- Ta20.3Hf7.6La2.4O69.7 glass: ML-r2SCAN+rVV10 (remark: a learned potential made the glass) Young modulus 100 GPa
- GaCa2BaO4F (I4/mcm), evaluated at temperature T = 300 K: ML-r2SCAN κ_lat without phonon-isotope scattering 3 W m-1 K-1
- AuHg2LuLa5 (C2/m): ML-r2SCAN G-modulus 17 GPa
- Tl2OHBr (P21/m): ML-PBEsol total (electronic + ionic) dielectric constant 21
- BeAlB (I-4m2): ML-r2SCAN, from the Fermi surface average Drude plasma frequency 5.8 eV
- Ti6Ta2TeC4N4 (Pmm2): ML-r2SCAN estimated band gap Eg 0.0 eV
- Pd16Tl7Mn7Ca13 (Pmma): ML-r2SCAN B0 65 GPa
- SnFe10Sr3O20 (C2/m): ML-r2SCAN+U B0 113 GPa
- largely disordered Al3Lu on amorphous HfO2 with 2 O/nm² between them: ML-r2SCAN (remark: a learned potential made the glass) work of separation W_sep without relaxation 3.1 J m-2
- K0.5Ag0.5TaO3/NaSbO3 on SrTiO3(001): an ML model of a dielectric-dependent hybrid + spin-orbit coupling (remark: this method failed a lab check) conduction-band offset (second layer minus the first layer) -1.2 eV
- Te(10-10) grown on InN(10-10): ML-r2SCAN+rVV10 with HSE06 band edges valence-band offset (film minus the substrate) 1.3 eV
- Se (Im-3m), selenium diffusion via vacancies, path: the easiest: ML-r2SCAN on a learned potential's paths migration barrier 0.4 eV
- Cu2ZnSiS4(110) grown on cubic C(100): ML-r2SCAN+rVV10 with HSE06 band edges valence-band offset (film minus the substrate) 0.2 eV
- Tl3LiSe2 (C2/m): ML-r2SCAN and r2SCAN+rVV10 total (electronic + ionic) dielectric constant 23
- IrFeSrGe2 (I-4m2), Fe_Ir + Ir_Fe antisite pair, charge: 0: ML-r2SCAN E_f (close antisite pair) 0.3 eV
- Ga2ZnAu4Ca (P2/c): ML-r2SCAN B0 86 GPa
- Zr2Pd on AlGaN2(10-10): ML-r2SCAN with HSE06 band edges (remark: this method failed a lab check) n-type SBH 1.5 eV
- Al2In3Ga15P20 (P1), interstitial P: ML-r2SCAN with HSE06 band edges (remark: further charges may be stable) transition level ε(0/1−) measured from the VBM 1.2 eV
- Au6Rh3Pd5Y9Sr6 (Pnc2): ML-r2SCAN Drude plasma energy ħΩ_p 2.5 eV
- GaCCs2F (Cmcm), cesium vacancy defect: ML-r2SCAN with HSE06 band edges (remark: further charges may be stable) transition level ε(1+/0) measured from the VBM 0.2 eV
- ZrGa/In2AsP(001) Schottky junction: ML-r2SCAN areal energy density of the interface -0.4 J m-2
- monolayer WSSe (Se side down) on IrO2(110): ML-r2SCAN+rVV10 ideal work of separation (unrelaxed) 0.5 J m-2
- MgCaY (I4mm): ML-r2SCAN Drude plasma energy ħΩ_p 3.0 eV
- ZnAgAsS4 (Pna21), sulfur vacancy defect, in the growth regime where the defect forms most readily: ML-r2SCAN with HSE06 band edges (remark: further charges may be stable) midgap formation energy 1.2 eV
- (111) AgScGe2 surface (P4/mmm): ML-r2SCAN γ_surf 0.7 J m-2
- GaFeCu2S4 (I-42m): ML-r2SCAN E_form -0.6 eV atom⁻¹
- (010) Cr2ScSiC surface (Cmcm): ML-RPBE C adsorption energy (RPBE) 1.5 eV
- Fe2Sr6TeO12 (Amm2): ML-r2SCAN+rVV10 B0 121 GPa
- Sr3Y11Al8B3O34 (Cm): ML-r2SCAN optical permittivity ε_opt 4.2
- CuPd(110)/YF3(111) (β-YF3 structure) interface: ML-r2SCAN+rVV10 with HSE06 band edges n-type SBH 4.6 eV
- ThNiCa2O6 (C2/m): ML-r2SCAN+U G-modulus 57 GPa
- ReTaCaON3 (P-4m2): ML-r2SCAN G-modulus 113 GPa